Estimated by a model fitted to DFT

Compound	Method	Remark	Work of separation [J m-2]
PrMg2 (100)/TaP (001)	ML-r2SCAN+rVV10	-	3.25
Pmmn Cu3Al(021) on P63mc CuI(10-10)	ML-r2SCAN+rVV10	this method failed a lab check: work of separation	1.07
Nb4AlC3 (0001)/PtCoO2 (0001)	ML-r2SCAN+rVV10	-	7.09
YPt3 (100)/Hf2S (0001)	ML-r2SCAN+rVV10	-	6.14
Nb3Sn (100)/YN (100)	ML-r2SCAN+rVV10	this method failed a lab check: work of separation	2.12
Pa (101)/Li (110)	ML-r2SCAN+rVV10	-	2.14
Pnma Cr3C2(001) on Fm-3m Fe3Si(110)	ML-r2SCAN+rVV10	-	4.9
GeS (100)/CaGa4O7 (20-1)	ML-r2SCAN+rVV10	-	1.03
Co2MnGe (110)/InS (010)	ML-r2SCAN+rVV10	this method failed a lab check: work of separation	1.79
LaZn5 (10-10)/Li2CeP2 (0001)	ML-r2SCAN+rVV10	this method failed a lab check: work of separation	1.28
Nb3Si (100)/AlB2-type YSi2 (10-11)	ML-r2SCAN+rVV10	-	2.79
LiGa (100)/V3Si (100)	ML-r2SCAN+rVV10	-	2.48
LaOF (100)/Sr2NI (0001)	ML-r2SCAN+rVV10	-	0.21
I4/mcm Ta2Ni(211) on Fm-3m Co(100)	ML-r2SCAN+rVV10	-	5.09
LaGa2 (0001)/Ti2InN (0001)	ML-r2SCAN+rVV10	-	3.91
P63mc ZnO(10-10) on F-43m ZnS(100)	ML-r2SCAN+rVV10	-	1.17
CuAu (101) deposited on WB (110)	ML-r2SCAN+rVV10	this method has passed no lab check, and failed one on pairs that react	2.7
NaErS2 (0001)/YOF (0001)	ML-r2SCAN+rVV10	-	0.31
Ta2B (101)/ScGe2 (010)	ML-r2SCAN+rVV10	-	4.05
ScAl3 (100)/AuSn4 (010)	ML-r2SCAN+rVV10	-	1.8
Cr3Si (100)/HoTe (100)	ML-r2SCAN+rVV10	-	2.45
P63/mmc Mg(0001) on Pm-3m VRh3(111)	ML-r2SCAN+rVV10	-	3.2
I4/mmm In(001) on R-3m Sr2NBr(0001)	ML-r2SCAN+rVV10	this method failed a lab check: work of separation	0.26
NdMg2 (111)/cubic ZrO2 (111)	ML-r2SCAN+rVV10	this method failed a lab check: work of separation	1.41
NbAs (101)/trigonal La2O3 (0001)	ML-r2SCAN+rVV10	this method failed a lab check: work of separation	1.42
CoPt (101)/LaSn3 (111)	ML-r2SCAN+rVV10	-	2.74
Sr (001) deposited on TiAl-terminated Ti3AlC (111)	ML-r2SCAN+rVV10	this method has passed no lab check, and failed one on pairs that react	1.68
Ta (110)/Ca3SiO (110)	ML-r2SCAN+rVV10	this method failed a lab check: work of separation	1.73
FePt (100)/AuZn (111)	ML-r2SCAN+rVV10	-	3.42
SrF2 (110)/TlBr (110)	ML-r2SCAN+rVV10	-	0.64
P6/mmm ZrB2(0001) on Immm Sr2PdO3(001)	ML-r2SCAN+rVV10	this method failed a lab check: work of separation	2.88
YbSi2 (11-20)/BiSe2 (10-1)	ML-r2SCAN+rVV10	this method failed a lab check: work of separation	1.07